Estimates from a network trained on simulations for materials that may not exist.

InBN2 [Pmc2_1], Sn substitutional on In by ML-r2SCAN with HSE06 band edges (remark: further charges may be stable) → trap level E_t − E_v (+1/0) 2.20 eV
AlPSiOx glass (Al:P:Si = 57:37:6) by ML-DFT (r2SCAN) (remark: a learned potential made the glass) → static dielectric constant 5.48
yttrium nickel silicide (YNi2Si) [Pmmn] by ML-DFT (r2SCAN) → ρ(300 K) 19.8 μΩ·cm
SrSiTiOx glass (Sr:Si:Ti = 68:17:15) by ML-DFT (r2SCAN) (remark: a learned potential made the glass) → formation energy per atom -3.17 eV/atom
Cr5Ge4O14 [P-1] by ML-hybrid DFT (HSE06) → predicted energy band gap 3.03 eV
amorphous Si0.7Ta0.3O2.15 on Si by ML-r2SCAN with hybrid band edges (remark: a learned potential made the glass; this method failed a lab check) → electron barrier height 1.54 eV
Zn3Bi on amorphous HfO2 by ML-DFT (r2SCAN) (remark: a learned potential made the glass) → unrelaxed work of separation 0.60 J m⁻²
amorphous Sb45La29Y17Al9 oxide by ML-DFT (r2SCAN) (remark: a learned potential made the glass) → formation energy per atom -2.75 eV/atom
Ge–As–Te–S glass (3 at.% Ge, 41 at.% As, 52 at.% Te and 4 at.% S) by ML-r2SCAN+D3 (remark: a learned potential made the glass) → formation energy per atom 0.10 eV/atom
SiB5CP5 [P3m1], B vacancy, in the growth regime where the defect forms most readily by ML-r2SCAN with HSE06 band edges (remark: further charges may be stable) → ΔH_f (E_F = E_VBM + E_g/2) 3.60 eV
Ag2CdSiOSe3 [Cm], Sr substitutional on Ag by ML-hybrid DFT (HSE06) (remark: further charges may be stable) → trap level E_t − E_v (+1/0) 1.22 eV
B2O3 (01−11)–Cd (0001) interface by ML-r2SCAN+rVV10 with HSE06 band edges → barrier height Φ_Bn 2.60 eV
Cs8Ta6O19 [I4/m], (121) surface by ML-DFT (r2SCAN) → specific surface energy 0.28 J m⁻²
La-terminated La2SiO5 (010)–Ta (110) interface by ML-r2SCAN+rVV10 (remark: this method failed a lab check) → ideal work of separation (W_sep) 1.49 J m⁻²
RbTlSe [P3m1] by ML-DFT (r2SCAN) → predicted energy band gap 1.74 eV
ordered Ge0.5Si0.5Se2 [I-4] by ML-DFT (r2SCAN) → m_e* 0.68 m_e
junction between β-Ga1.25Al0.75O3 and β-In0.5Al0.5GaO3, pseudomorphic on β-Ga2O3(−201) by an ML model of a dielectric-dependent hybrid + SOC (remark: this method failed a lab check) → valence band lineup (β-Al0.75Ga1.25O3 measured from β-Al0.5In0.5GaO3) -0.51 eV
F-doped Pt at 800 K by ML-DFT (r2SCAN) → segregation free energy at grain boundaries (ΔF_seg) -0.59 eV
Mg24HgZn7O32 [P4/mmm] by ML-hybrid DFT (HSE06) → predicted energy band gap 2.84 eV
Hf2Th2In4NO [P1] by ML-hybrid DFT (HSE06) → predicted energy band gap 0.00 eV
SiO2/HfO2 (amorphous, oxide dipole layer with Nd/Ta = 75/25) by ML-DFT (r2SCAN) (remark: a learned potential made the glass; this method failed a lab check; the HfO2 is largely crystalline) → gate threshold voltage shift -0.426 V
titanium oxide (Ti4O5) [I4/m], (101) facet by ML-DFT (r2SCAN) → meta-GGA (r2SCAN) adsorption energy for *F -3.04 eV
F-43m GaP(110) on Ia-3 Lu2O3(110) by ML-r2SCAN+rVV10 with HSE06 band edges → valence band lineup (GaP measured from Lu2O3) 2.67 eV
CuS2 on a GaSb (110) substrate by ML-r2SCAN with HSE06 band edges (remark: this method failed a lab check) → barrier height Φ_Bn 0.31 eV